| crystal | symmetry | system | functional | remark | result |
|---|---|---|---|---|---|
| tetragonal intermetallic GaPdIn₅ | P4/mmm, #123 | - | ML-DFT-r2SCAN | - | shear modulus of elasticity 10 GPa |
| In0.3125Ga0.6875As/In0.875Al0.125As on GaP(001) | - | - | ML-HSE06 + SOC | this method failed a lab check | valence band step from the second layer to the first layer -0.1 eV |
| Ta2C | Pbcn | (111) surface | ML-DFT-r2SCAN | - | E_vac − EF 3.7 eV |
| amorphous Ta52Si34La14 oxide | - | - | ML-r²SCAN with HSE06's shift | a learned potential made the glass; this method failed a lab check | estimated E_Tauc 5.0 eV |
| Fe(110)–single-layer MoSSe (Se side down) interface | - | - | ML-r²SCAN+rVV10 | - | unrelaxed interfacial cleavage energy 1.4 J m⁻² |
| Sn2V3O8 | C2/m | (100) surface, from the bulk band edges | ML-r²SCAN+U | - | valence band maximum below the vacuum level 4.4 eV |
| melt-quenched amorphous MgO₀.₅₄₂N₀.₃₀₅ | - | - | ML-DFT-HSE06 | a learned potential made the glass | estimated band gap including tail states 2.7 eV |
| orthorhombic tantalum tungsten carbide (Ta₂W₂C₃) | Pmc2₁, #26 | (0 1 0)-oriented surface | ML-DFT-r2SCAN | - | surface energy σ 2.7 J m⁻² |
| interface of Hg₀.₃₇₅Cd₀.₁₂₅Mg₀.₅Te with MgTe₀.₁₈₇₅Se₀.₈₁₂₅ (substrate: InP(001)) | - | - | ML-HSE06 + SOC | this method failed a lab check | conduction band step from the first layer to the second layer 0.5 eV |
| AgTcSn | P2 | - | ML-DFT-r2SCAN | - | shear modulus of elasticity 38 GPa |
| hexagonal cadmium zinc phosphide (CdZn₂P) | P6₃/mmc, #194 | - | ML-DFT-r2SCAN | - | intraband plasma frequency 5.1 eV |
| NbIr/ZnO(0001̄) stack | - | - | ML-r²SCAN with HSE06 band edges | this method failed a lab check | Ec − EF at the interface 0.0 eV |
| cubic TaC(100)/cubic BaSnO₃(110) | - | - | ML-r²SCAN+rVV10 with HSE06 band edges | this method failed a lab check | Ec − EF at the interface -0.5 eV |
| interface of Ge₀.₃₇₅Si₀.₆₂₅ with AlAs₀.₄₃₇₅P₀.₁₈₇₅Sb₀.₃₇₅ (substrate: Si₀.₅Ge₀.₅(001)) | - | - | ML-HSE06 + SOC | this method failed a lab check | conduction band step from the first layer to the second layer 0.1 eV |
| BaPrNdO4 | P4332 | - | ML-DFT-r2SCAN | - | K0 98 GPa |
| Ca2CuO2Br2 | I4/mmm | (001) surface, from the bulk band edges | ML-r²SCAN+U | - | valence band maximum below the vacuum level 6.2 eV |
| Ce2S15Li2 | R-3m | - | ML-DFT-r2SCAN | - | K0 22 GPa |
| melt-quenched amorphous Ge₁₆Se₄₄Te₄₀ | - | - | ML-r²SCAN with HSE06's shift | a learned potential made the glass; this method failed a lab check | estimated E_Tauc 1.0 eV |
| Ir(111)–single-layer ZrS₃ interface | - | - | ML-r²SCAN+rVV10 | - | unrelaxed interfacial cleavage energy 2.0 J m⁻² |
| monoclinic intermetallic Ba₂PtGa₂ | C2/m, #12 | - | ML-DFT-r2SCAN | - | intraband plasma frequency 2.7 eV |
| Zr6CON | P42nm | neutral O vacancy, O-rich | ML-DFT-r2SCAN | - | defect formation enthalpy ΔHf 6.1 eV |
| Mg impurity in Ir at T = 800 K | - | - | ML-DFT-r2SCAN | - | Gibbs energy of GB segregation -0.4 eV |
| P-Ti₃AlC(100)/rhombohedral B(011̄2) | - | - | ML-r²SCAN+rVV10 with HSE06 band edges | this method failed a lab check | Ec − EF at the interface 1.1 eV |
| melt-quenched amorphous 47.7Ta₂O₅–37.4Sc₂O₃–13.1SiO₂–1.9La₂O₃ (mol%) | - | - | ML-DFT-HSE06 | a learned potential made the glass | estimated band gap including tail states 4.9 eV |
| tetragonal BaSiP₂ | I4̄2d, #122 | Si(Ba) | ML-r²SCAN with HSE06 band edges | further charges may be stable | (+/0) level relative to the valence band maximum 0.6 eV |
| crystalline CuIr on amorphous Al2O3 | - | - | ML-DFT-r2SCAN | a learned potential made the glass | work of separation with slabs frozen at the interface geometry 1.2 J m⁻² |
| Ca2HgZnS4 | P41212 | Ca and Hg on each other's sites, charge: 0 | ML-DFT-r2SCAN | - | defect formation energy E_form of a closely spaced antisite pair 0.6 eV |
| amorphous As90Mg10 oxide | - | - | an ML model of a learned potential | - | mass density (ρ) 3.5 g/cm³ |
| interface of β-Ga₁.₇₅In₀.₂₅O₃ with β-AlGa₀.₅In₀.₅O₃ (substrate: β-Al₀.₅Ga₁.₅O₃(001)) | - | - | an ML model of a dielectric-dependent hybrid + SOC | this method failed a lab check | conduction band step from the first layer to the second layer 0.3 eV |
| triclinic C₁₈H₁₄O₂ | P1, #1 | (0 1 0)-oriented surface, from the bulk band edges | ML-DFT-HSE06 | - | valence band maximum below the vacuum level 5.6 eV |
| stack with a mixed oxide of cerium (50%) and phosphorus (50%) between amorphous SiO₂ and amorphous HfO₂ | - | - | ML-DFT-r2SCAN | a learned potential made the glass; this method failed a lab check; the HfO2 is largely crystalline | threshold voltage shift -0.58 V |
| hexagonal Ti₅Si₃C | P6₃/mcm, #193 | - | ML-DFT-r2SCAN | - | shear modulus of elasticity 124 GPa |